A fitted model's guesses for materials that may not exist (not simulated directly)

Ba3LaInS6 (space group R-3c)
functional: ML-HSE06+D3
remark: without LO-TO splitting
highest Γ-point phonon frequency: 307 cm-1

Sc-Mg-Pd compound ScMg$_5$Pd$_6$ (space group P2/m)
functional: ML-r²SCAN
bulk modulus: 104 GPa

TlAl$_3$Be$_4$La$_{12}$O$_{28}$ (space group Pnma)
functional: ML-r²SCAN+U and HSE06
ε$_{inf}$: 3.98

Fe$_7$Ge$_3$S$_{13}$ (space group P2$_1$/m)
functional: ML-r²SCAN
effective mass of electrons: 5.0 m_0

Zn$_{12}$Mg$_3$GeSe$_{16}$ (space group I$\bar{4}$m2)
functional: ML-HSE
predicted E$_{gap}$: 1.14 eV

Ta3Ti12Co11Ir2 (space group Fmm2)
functional: ML-r²SCAN
shear modulus μ: 81 GPa

manganese(III) sulfide (space group P$\bar{3}$1c), (21$\bar{3}$1) face
functional: ML-r²SCAN
WF: 5.46 eV

KCuGeP2 (space group I-4m2), (104) surface
functional: ML-r²SCAN+rVV10
surface formation energy: 0.52 J m⁻²

MnPt(001) (P4/mmm)/MgGeAs$_2$(110) (I$\bar{4}$2d) interface
functional: ML-r²SCAN+rVV10 with HSE06 band edges
remark: this method failed a lab check
E$_c$ − E$_F$ at the interface: 0.66 eV

amorphous P72Hf28 oxynitride with 11% N
functional: ML-r²SCAN+rVV10
remark: a learned potential made the glass
Young's modulus: 73 GPa

amorphous Dy2Zr2O7 on Si
functional: ML-r²SCAN with hybrid band edges
remark: a learned potential made the glass; this method failed a lab check; 4f levels left out
CBO (Dy$_2$Zr$_2$O$_7$ relative to Si): 1.48 eV

U$_4$Ru$_2$N (uranium ruthenium nitride) (space group Fd$\bar{3}$m)
functional: ML-r²SCAN
bulk modulus: 155 GPa

amorphous Zn45Ba38P13Sn4 oxide
functional: ML-r²SCAN+rVV10
remark: a learned potential made the glass
Young's modulus: 52.4 GPa

Tm2Lu2Zr3O12 (space group Pm)
functional: ML-r²SCAN
average lattice thermal conductivity κ$_L$ at 300 K without isotope scattering (Boltzmann transport equation, r2SCAN): 1.78 W m⁻¹ K⁻¹

V(110) on top of Mg-terminated KMgF$_3$(001)
functional: ML-r²SCAN+rVV10 with HSE06 band edges
E$_c$ − E$_F$ at the interface: 3.47 eV

Cd$_3$TeS$_2$ (space group Fdd2), H$_{\mathrm{i}}$, in the growth that favours it most
functional: ML-r²SCAN+rVV10 with HSE06 band edges
remark: further charges may be stable
energy of defect formation with the Fermi level at the gap centre: 1.30 eV